Estimated by a model fitted to DFT

{"compound": "Pt2Si (101) covered by LaPb3 (111)", "method": "ML-r²SCAN+rVV10", "interfacial work of separation [J m-2]": 2.16}
{"compound": "P63/mmc NiSb(10-10) on P21/m HfSe3(10-1)", "method": "ML-r²SCAN+rVV10", "remark": "this method failed a lab check: work of separation", "interfacial work of separation [J m-2]": 0.55}
{"compound": "ferroelectric orthorhombic HfO2 (110) covered by TiAl (101)", "method": "ML-r²SCAN+rVV10", "remark": "this method failed a lab check: work of separation", "interfacial work of separation [J m-2]": 2.16}
{"compound": "PdTe2 (0001) covered by A15 W (110)", "method": "ML-r²SCAN+rVV10", "interfacial work of separation [J m-2]": 2.69}